Surrogate-model predictions for real and hypothetical materials

Ta5Si3/AlP(001)
functional: ML-r2SCAN with HSE06 band edges
remark: this method failed a lab check
electron barrier height: 0.63 eV

VPd3/AlGaAs2(001)
functional: ML-r2SCAN with HSE06 band edges
remark: this method failed a lab check
electron barrier height: 0.98 eV

ZrGa2 on GaAs(001)
functional: ML-r2SCAN with HSE06 band edges
remark: this method failed a lab check
electron barrier height: 0.51 eV

NbPd3/4H-SiC(0001)
functional: ML-r2SCAN with HSE06 band edges
remark: this method failed a lab check
electron barrier height: 1.64 eV

PdTe2/diamond(001)
functional: ML-r2SCAN with HSE06 band edges
remark: this method failed a lab check
electron barrier height: 4.09 eV

ZrN on In2AsP(001)
functional: ML-r2SCAN with HSE06 band edges
remark: this method failed a lab check
electron barrier height: -0.04 eV

Hf/c-BN(110)
functional: ML-r2SCAN with HSE06 band edges
remark: this method failed a lab check
electron barrier height: 3.45 eV

Nb3Ge on AlGaN2(000-1)
functional: ML-r2SCAN with HSE06 band edges
remark: this method failed a lab check
electron barrier height: 1.80 eV

V2C/CdZnTe2(110)
functional: ML-r2SCAN with HSE06 band edges
remark: this method failed a lab check
electron barrier height: 0.35 eV

PdTe2 on ZnO(000-1)
functional: ML-r2SCAN with HSE06 band edges
remark: this method failed a lab check
electron barrier height: 1.53 eV

BeCu/β-Ga2O3(001)
functional: ML-r2SCAN with HSE06 band edges
remark: this method failed a lab check
electron barrier height: -0.01 eV

MoRh3 on β-Ga2O3(-201)
functional: ML-r2SCAN with HSE06 band edges
remark: this method failed a lab check
electron barrier height: 0.75 eV

NbN/4H-SiC(0001)
functional: ML-r2SCAN with HSE06 band edges
remark: this method failed a lab check
electron barrier height: 1.48 eV

BeAu/3C-SiC(110)
functional: ML-r2SCAN with HSE06 band edges
remark: this method failed a lab check
electron barrier height: 0.65 eV

CoSi2/ZnSe(110)
functional: ML-r2SCAN with HSE06 band edges
remark: this method failed a lab check
electron barrier height: 1.04 eV

CuS2/O-terminated diamond(110)
functional: ML-r2SCAN with HSE06 band edges
remark: this method failed a lab check
electron barrier height: 2.29 eV